Machine-learning estimates, not calculations

cubic Y2O3 [Ia-3], nearest-neighbor Nb_Y–V_Y pair / ML-estimated HSE06 hybrid DFT / binding energy (positive if they attract) (Nb_Y(+2) + v_Y(0) → Nb_Y–v_Y(+2)) 0.77 eV
cubic diamond (C), nearest-neighbor B_C–Pd_C pair / ML-estimated HSE06 hybrid DFT / binding energy (positive if they attract) (B_C(-1) + Pd_C(-1) → B_C–Pd_C(-2)) -1.05 eV
alpha-Al2O3, nearest-neighbor Fe_Al–Mg_Al pair / ML-HSE06 hybrid DFT (remark: shallow levels aren't counted) / transition level above valence band (-1/-2) 4.77 eV
zinc-blende GaSb [F-43m], nearest-neighbor Te_Sb–Zr_Ga pair / ML-predicted HSE06 hybrid DFT / binding energy (positive if they attract) (Te_Sb(+1) + Zr_Ga(+1) → Te_Sb–Zr_Ga(+2)) -0.18 eV
m-HfO2, nearest-neighbor B_Hf–V_O pair / estimated HSE06 hybrid DFT (remark: shallow levels aren't counted) / transition level above valence band (-2/-3) 5.31 eV
zinc-blende GaAs, nearest-neighbor B_Ga–S_As pair / estimated HSE06 hybrid DFT / binding energy (positive if they attract) (Fermi level at mid-gap) -0.27 eV
wurtzite ZnO, migration of the Fe interstitial, q=+2 / surrogate r2SCAN meta-GGA / migration barrier 0.95 eV
wurtzite AlN, nearest-neighbor O_N–Sn_Al pair / ML-predicted HSE06 hybrid DFT (remark: shallow levels aren't counted) / transition level above valence band (+2/0) 3.08 eV